formula; space group; system; theory; remark; result
amorphous Se54La34Al12 oxide; -; -; an ML model of a learned potential; -; dens. 4.46 g/cm3
Mg₂InTaO₆; R3̄; -; ML-HSE06; -; high-frequency dielectric constant ε_∞ 3.75
Fe₈H₅Cl₃FNO; P1̄; -; ML-r2SCAN+rVV10; -; average electron effective mass 4.6 m_e
cubic SrN₂O₆ (100)/polar orthorhombic ZrO₂ (100) stack; -; -; ML-r2SCAN+rVV10; this method failed a lab check; ideal work of separation (W_sep) 0.75 J/m²
junction between In₀.₇₅Al₀.₂₅As₀.₇₅Sb₀.₂₅ and InₓAl₁₋ₓSb (x = 0.25) grown on InAs(001); -; -; ML-HSE06 + spin-orbit coupling; this method failed a lab check; band offset VBM(first layer) − VBM(second layer) -0.29 eV
Li₇BeNbO₇; P4₂bc; Nb_Li, growth conditions giving the lowest defect formation energy; ML-r2SCAN with HSE06 band edges; further charges may be stable; formation energy ΔE_f with the Fermi level at the center of the bandgap 0.46 eV
amorphous Sb12As8P9S71; -; -; ML-r2SCAN+rVV10; a learned potential made the glass; Young's modulus 14.6 GPa
Cu₂HgGeSeS₃; Cm; O_Hg; ML-DD-RSH-CAM; further charges may be stable; trap level E_t − E_v (+/0) 0.53 eV
amorphous Sc-Hf-Ti-O (cation ratio Sc:Hf:Ti = 72:20:8); -; -; ML-r2SCAN+rVV10; a learned potential made the glass; energy of formation from the elements -3.75 eV per atom
ScPd9Zn2; P4/mmm; neutral Pd vacancy, Pd-rich; ML-r2SCAN; -; E_form 1.07 eV
a-GeO on GaN; -; -; ML-r2SCAN with hybrid band edges; "a learned potential made the glass; this method failed a lab check"; conduction band discontinuity (insulator relative to the semiconductor) 1.29 eV
F-terminated diamond (001) covered by IrSi; -; -; ML-r2SCAN with HSE06 band edges; this method failed a lab check; electron barrier height 1.72 eV
junction between Ba₀.₅Ca₀.₅Sn₀.₇₅Ti₀.₂₅O₃ and K₀.₅Ag₀.₅Ta₀.₂₅Nb₀.₇₅O₃ grown on K₀.₅Ag₀.₅TaO₃(001); -; -; an ML model of a dielectric-dependent hybrid + spin-orbit coupling; this method failed a lab check; band offset CBM(second layer) − CBM(first layer) -1.58 eV
amorphous barium-selenium-sulfur (29 at.% Ba, 63 at.% Se and 8 at.% S); -; -; ML-r2SCAN+rVV10; a learned potential made the glass; energy of formation from the elements -1.02 eV per atom
LuScO₃; P6₃/mmc; (101̄0) slab; an ML model of the study of adsorption in HSE06 (starting from r2SCAN's structures); -; adsorption energy E_ads of F at the HSE06 level 0.08 eV
Al4C2SeS; I-4; -; ML-evGW0; -; estimated bandgap 2.89 eV